Calculated results with some random noise added

Crystal & Symmetry & System & Theory & Remark & Result \\
\hline
cubic In2O3 & - & F_O-Zr_In pair & approximate HSE06 & - & binding energy, neutral complex from neutral partners -0.14 eV \\
β-Ga2O3 & - & Sn_Ga substitutional defect with the Ti_Ga substitutional defect as its nearest neighbour & approximate HSE06 & - & pair binding energy for a Fermi level at the conduction band's bottom 0.04 eV \\
wurtzite GaN & - & P at a N site beside Li in place of one Ga atom & approximate HSE06 & Li_Ga–P_N can rearrange into a lower defect & binding energy (positive if they attract) (Fermi level at mid-gap) 0.27 eV \\
monoclinic ZrO2 & - & Sr on Zr's site next to interstitial F & approximate HSE06 & Sr_Zr–F_i can rearrange into a lower defect; F_i can rearrange into a lower defect & binding energy (positive if they attract) (Sr_Zr(-2) + F_i(-1) → Sr_Zr–F_i(-3)) 0.28 eV \\
wurtzite AlN & - & Sc on the Al sublattice immediately neighbouring interstitial N & approximate HSE06 & - & binding energy of the pair in charge state +2 0.11 eV \\
zircon-type HfSiO4 & - & nearest-neighbor pair of nitrogen at an oxygen site and substitutional fluorine on the oxygen sublattice & approximate HSE06 & - & binding energy of the pair in charge state +1 0.44 eV \\
hexagonal BN & - & N_B-O_N complex & approximate HSE06 & some electrons of N_B–O_N(-2) may be the host's own; the host may rearrange around N_B(-1) & fixed-charge binding energy for N_B(-1) + O_N(-1) → N_B–O_N(-2) 5.47 eV \\
monoclinic HfO2 & P21/c & In substituting for Hf paired with a Cu interstitial & approximate HSE06 & - & energy released by the reaction In_Hf(-1) + Cu_i(+2) → In_Hf–Cu_i(+1) 0.66 eV \\
HfZrO4 & Pc & C on O's site next to La on Hf's site, an ordered alloy & approximate HSE06 & - & binding energy evaluated at the conduction band's bottom -0.98 eV \\
zinc-blende GaP & - & vacancy on the Ga site paired with an extra, interstitial H atom & approximate HSE06 & v_Ga can rearrange into a lower defect & binding energy (positive if they attract) (between neutral defects) 3.54 eV \\
low quartz (SiO2) & - & O at an interstitial site as a nearest neighbour of C substituting for Si & approximate HSE06 & - & reaction energy gain for C_Si(0) + O_i(+1) → C_Si–O_i(+1) 1.78 eV \\
θ-Al2O3 & - & N_O substitution beside a Hf_Al substitution & approximate HSE06 & - & fixed-charge binding energy (q = -1) 0.82 eV \\
zinc-blende AlAs & - & Si occupying one Al site paired with one Si atom in place of a host Al atom at nearest-neighbour distance & approximate HSE06 & - & binding energy of the pair in charge state 0 0.55 eV \\
cubic Y2O3 & Ia-3 & first-neighbour pair formed by one O atom in an interstitial position and Al occupying one Y site & approximate HSE06 & - & Fermi-level-dependent binding energy at mid-gap -0.2 eV \\
ZrSiO4 & I41/amd & La-on-Zr substitution directly beside one Al atom in place of a host Si atom & approximate HSE06 & - & binding energy (positive if they attract) (Al_Si(-1) + La_Zr(-1) → Al_Si–La_Zr(-2)) -0.72 eV \\